Neither calculated nor measured, every value below is a machine-learned model's estimate of what the named method would find. Some random noise has been added.

The ML-predicted r2SCAN+rVV10 number for the impurity-modified work of separation of the AgMg(110)/Si-ended Ti3SiC2(0001) (312 MAX structure) interface with 6.7e14 atoms/cm² of F (remark: this method has passed no lab check, and failed one on pairs that react) is 0.6 J/m².
Property: work of separation after relaxation; system: the Cu(111)-on-ZrO2-ended BaZrO3(001) (cubic perovskite structure) interface carrying 0.10 ML of B (remark: not checked against measurements); ML-predicted r2SCAN value: 1.73 J/m².
At the ML-predicted r2SCAN level, the relaxed separation work (lower of the values for leaving the impurity on the film or on the substrate) for delafossite-type PtCoO2(01-12) coated with Pt(001), with a sheet density of 7.2e14 O atoms per cm² at the boundary (remark: not checked against measurements) is about 1.9 J/m2.
Using ML-predicted r2SCAN+rVV10, we find that the work of adhesion (energy per area to part the interface into relaxed surfaces, leaving the impurity where the energy is lower) for the W(110)/SiO2(0001) (quartz structure) junction incorporating Si at 2.4 atoms per nm² (remark: this method failed a lab check: a work of adhesion's change between two substrates) is 0.34 J/m².
ML-predicted r2SCAN | the interface between Au(001) and IrO2(110) (rutile structure) containing 1.3e15 Mg atoms per square centimetre (remark: not checked against measurements) | relaxed work of separation (impurity left on the energetically preferred surface) | 2.48 J/m2
For the relaxed film-substrate work of separation for NbC(001) (rock salt structure) coated with Mg(0001), with H at 1/3 monolayer coverage at the boundary (remark: this method has passed no lab check, and failed one on pairs that react), the ML-predicted r2SCAN+rVV10 value is 1.5 J/m2.
Our ML-predicted r2SCAN estimate of the relaxed work of separation for W(110) deposited over 3.6e14 Cr atoms per square centimetre on quartz-type SiO2(0001) (remark: not checked against measurements) is about 0.34 J/m².
The ML-predicted r2SCAN relaxed adhesion energy (work per area to split the interface, minimized over which surface keeps the impurity) for CuZn(110) on Ni2B(101) (CuAl2 structure) with 4.2 atoms of O per square nanometre where the two meet (remark: not checked against measurements) is 1.9 J/m2.
In ML-predicted r2SCAN+rVV10, the relaxed separation work associated with Sb(0001) on Ta2C(01-11) (anti-CdI2 structure) with a sheet density of 3.3e14 F atoms per cm² between them (remark: this method has passed no lab check, and failed one on pairs that react) is about 0.91 J/m².
With ML-predicted r2SCAN, the relaxed work of separation (cost per unit area of detaching the film, with the impurity on the more favourable face) for the CuAu(101)/SiC(11-20) (4H structure) stack with Mn at an areal density of 6.5 nm^-2 between the layers (remark: not checked against measurements) is 2.23 J/m2.
ML-predicted r2SCAN+rVV10 relaxed work of separation (impurity left on the energetically preferred surface) for Ir(111) in contact with RuO2(101) (rutile structure) across an interface containing H at a coverage of 0.27 ML (remark: this method has passed no lab check, and failed one on pairs that react): 1.97 J/m².
Note that the ML-predicted r2SCAN relaxed work of separation (impurity left on the energetically preferred surface) for the Cr(110)-on-YSi(111) (CrB structure) interface carrying C at 0.22 monolayer coverage (remark: not checked against measurements) is about 3.2 J/m².
